A fitted model's guesses for materials that may not exist (not calculations).

Crystal & Theory & Remark & Result \\
\hline
β-Al0.75In0.25GaO3/β-Al1.25In0.25Ga0.5O3 on β-Ga2S3(−201) & an ML model of a dielectric-dependent hybrid with spin–orbit coupling & this method failed a lab check & valence-band edge of β-Al0.75In0.25GaO3 above that of β-Al1.25In0.25Ga0.5O3 0.17 eV \\
interface of β-AlGaO3 with β-AlxIn1−xGaO3 (x = 0.5) (substrate: β-Al0.75In0.5Ga0.75O3(010)) & an ML model of a dielectric-dependent hybrid with spin–orbit coupling & this method failed a lab check & valence-band edge of β-AlGaO3 above that of β-Al0.5In0.5GaO3 -0.16 eV \\
interface of β-Al0.5In0.25Ga1.25O3 with β-Al1.25In0.25Ga0.5O3 (substrate: β-Al0.75In0.5Ga0.75O3(010)) & an ML model of a dielectric-dependent hybrid with spin–orbit coupling & this method failed a lab check & valence-band edge of β-Al0.5In0.25Ga1.25O3 above that of β-Al1.25In0.25Ga0.5O3 0.25 eV \\
interface of β-Al0.75In0.5Ga0.75O3 with β-(AlxGa1−x)2O3 (x = 0.375) (substrate: β-Al0.5Ga1.5O3(001)) & an ML model of a dielectric-dependent hybrid with spin–orbit coupling & this method failed a lab check & valence-band edge of β-Al0.75In0.5Ga0.75O3 above that of β-Al0.75Ga1.25O3 0.25 eV \\
interface of SrZrxTi1−xO3 (x = 0.5) with KxNa1−xSbO3 (x = 0.5) (substrate: SrZrO3(001)) & an ML model of a dielectric-dependent hybrid with spin–orbit coupling & this method failed a lab check & valence-band edge of SrZr0.5Ti0.5O3 above that of K0.5Na0.5SbO3 0.12 eV \\
interface of β-Ga2O3 with β-AlxIn1−xGaO3 (x = 0.5) (substrate: β-Ga2O3(−201)) & an ML model of a dielectric-dependent hybrid with spin–orbit coupling & this method failed a lab check & valence-band edge of β-Ga2O3 above that of β-Al0.5In0.5GaO3 -0.41 eV \\
interface of β-(AlxIn1−x)2O3 (x = 0.75) with β-AlInxGa1−xO3 (x = 0.25) (substrate: β-Ga2O3(001)) & an ML model of a dielectric-dependent hybrid with spin–orbit coupling & this method failed a lab check & valence-band edge of β-Al1.5In0.5O3 above that of β-AlIn0.25Ga0.75O3 -0.13 eV \\
BaSnO3/LaAl0.5Y0.5O3 on KNbO3(001) & an ML model of a dielectric-dependent hybrid with spin–orbit coupling & this method failed a lab check & valence-band edge of BaSnO3 above that of LaAl0.5Y0.5O3 -0.63 eV \\
interface of BiGaO3 with CaHfO3 (substrate: KTaO3(001)) & an ML model of a dielectric-dependent hybrid with spin–orbit coupling & this method failed a lab check & valence-band edge of BiGaO3 above that of CaHfO3 1.25 eV \\
β-Al0.5In0.25Ga1.25O3/β-AlIn0.5Ga0.5O3 on β-Ga2O3(010) & an ML model of a dielectric-dependent hybrid with spin–orbit coupling & this method failed a lab check & valence-band edge of β-Al0.5In0.25Ga1.25O3 above that of β-AlIn0.5Ga0.5O3 0.14 eV \\
β-Al0.75In0.25GaO3/β-Al1.25In0.25Ga0.5O3 on β-Al1.5Ga0.5O3(−201) & an ML model of a dielectric-dependent hybrid with spin–orbit coupling & this method failed a lab check & valence-band edge of β-Al0.75In0.25GaO3 above that of β-Al1.25In0.25Ga0.5O3 0.17 eV \\
interface of β-Al0.5In0.25Ga1.25O3 with β-(AlxGa1−x)2O3 (x = 0.75) (substrate: β-AlGaO3(001)) & an ML model of a dielectric-dependent hybrid with spin–orbit coupling & this method failed a lab check & valence-band edge of β-Al0.5In0.25Ga1.25O3 above that of β-Al1.5Ga0.5O3 0.42 eV \\
interface of β-AlInxGa1−xO3 (x = 0.25) with β-(AlxIn1−x)2O3 (x = 0.75) (substrate: β-AlIn0.25Ga0.75O3(−201)) & an ML model of a dielectric-dependent hybrid with spin–orbit coupling & this method failed a lab check & valence-band edge of β-AlIn0.25Ga0.75O3 above that of β-Al1.5In0.5O3 -0.02 eV \\
interface of β-(InxGa1−x)2O3 (x = 0.25) with β-Al1.5In0.25Ga0.25O3 (substrate: β-Al0.75In0.5Ga0.75O3(010)) & an ML model of a dielectric-dependent hybrid with spin–orbit coupling & this method failed a lab check & valence-band edge of β-In0.5Ga1.5O3 above that of β-Al1.5In0.25Ga0.25O3 0.21 eV \\
interface of KxNa1−xNbO3 (x = 0.5) with SrSnO3 (substrate: Ba0.5Pb0.5Hf0.5Ti0.5O3(001)) & an ML model of a dielectric-dependent hybrid with spin–orbit coupling & this method failed a lab check & valence-band edge of K0.5Na0.5NbO3 above that of SrSnO3 0.83 eV \\
interface of β-AlxIn1−xGaO3 (x = 0.75) with β-AlxIn1−xGaO3 (x = 0.5) (substrate: β-Al0.5Ga1.5O3(001)) & an ML model of a dielectric-dependent hybrid with spin–orbit coupling & this method failed a lab check & valence-band edge of β-Al0.75In0.25GaO3 above that of β-Al0.5In0.5GaO3 -0.29 eV \\
interface of β-(InxGa1−x)2O3 (x = 0.25) with β-AlGaO3 (substrate: β-Al0.5In0.5GaO3(−201)) & an ML model of a dielectric-dependent hybrid with spin–orbit coupling & this method failed a lab check & valence-band edge of β-In0.5Ga1.5O3 above that of β-AlGaO3 0.33 eV \\
AgNbO3/Ba0.5Sr0.5HfO3 on PrScO3(001) & an ML model of a dielectric-dependent hybrid with spin–orbit coupling & this method failed a lab check & valence-band edge of AgNbO3 above that of Ba0.5Sr0.5HfO3 1.19 eV \\
interface of SrHfxTi1−xO3 (x = 0.5) with KxNa1−xSbO3 (x = 0.5) (substrate: KNbO3(001)) & an ML model of a dielectric-dependent hybrid with spin–orbit coupling & this method failed a lab check & valence-band edge of SrHf0.5Ti0.5O3 above that of K0.5Na0.5SbO3 0.32 eV \\
β-In0.25Ga1.75O3/β-Al1.25In0.25Ga0.5O3 on β-Al0.75Ga1.25O3(−201) & an ML model of a dielectric-dependent hybrid with spin–orbit coupling & this method failed a lab check & valence-band edge of β-In0.25Ga1.75O3 above that of β-Al1.25In0.25Ga0.5O3 0.29 eV \\
interface of β-Al0.25In0.25Ga1.5O3 with β-Al0.75In0.5Ga0.75O3 (substrate: β-Al0.25Ga1.75O3(−201)) & an ML model of a dielectric-dependent hybrid with spin–orbit coupling & this method failed a lab check & valence-band edge of β-Al0.25In0.25Ga1.5O3 above that of β-Al0.75In0.5Ga0.75O3 -0.18 eV \\
interface of KNbO3 with BaSnO3 (substrate: SrHfO3(001)) & an ML model of a dielectric-dependent hybrid with spin–orbit coupling & this method failed a lab check & valence-band edge of KNbO3 above that of BaSnO3 0.70 eV \\
NaTa0.25Sb0.75O3/KTaO3 on Sr0.5Pb0.5Hf0.5Sn0.5O3(001) & an ML model of a dielectric-dependent hybrid with spin–orbit coupling & this method failed a lab check & valence-band edge of NaTa0.25Sb0.75O3 above that of KTaO3 -0.31 eV \\
SrZr0.25Ge0.75O3/PbTiO3 on SrTiO3(001) & an ML model of a dielectric-dependent hybrid with spin–orbit coupling & this method failed a lab check & valence-band edge of SrZr0.25Ge0.75O3 above that of PbTiO3 -1.26 eV \\